Neither calculated nor measured, every value below is a machine-learned model's estimate of what the named method would find. Some random noise has been added.

Checked the ML-predicted HSE06 hybrid DFT pairing energy (neutral defects, positive means attraction) for Ca on Ge's site next to Sc on Ge's site in zinc-blende SiGe (F-43m, an ordered alloy) and got about 2.2 eV.
ML-predicted HSE06 hybrid DFT puts the pair binding energy (energy cost of separating the pair) for neutral defects for Mn_Ge-Br_Ge in diamond-cubic Ge (Fd-3m) at 1.54 eV.
Note that the ML-predicted r2SCAN meta-GGA energy of segregation (dopant at the optimal interface site minus dopant in the semiconductor) for one niobium atom in an interstitial position in the interfacial region of niobium digermanide/silicon(111) (remark: an idealized interface) is -2.71 eV.
The work of separation obtained with ML-predicted r2SCAN meta-GGA for the osmium(0001)-on-rhenium diboride (112̄0) interface carrying manganese at 6.7 atoms per nm² (remark: not checked against measurements) is 4.9 J m⁻².
[ML-predicted r2SCAN meta-GGA] The interfacial segregation energy for carbon on the Si sublattice at the interface between iridium monosilicide (MnP type) and silicon(110) (remark: an idealized interface) is 0.3 eV.
If ML-predicted r2SCAN meta-GGA is used for the amorphous Zr₀.₇La₀.₃O₁.₈₅/silicon(001) heterointerface hosting substitutional nitrogen on the Si site (remark: an idealized interface; a learned potential made the glass), the resulting interface segregation energy (lowest-energy interface site minus semiconductor bulk site) is about -2.5 eV.
The ML-predicted r²SCAN+rVV10 number for the work of adhesion (energy per area to part the interface into relaxed surfaces, leaving the impurity where the energy is lower) of the gallium(010)/tungsten disilicide (101) junction incorporating 12.3 atoms of oxygen per square nanometre (remark: this method has passed no lab check, and failed one on pairs that react) is 1.18 J m⁻².
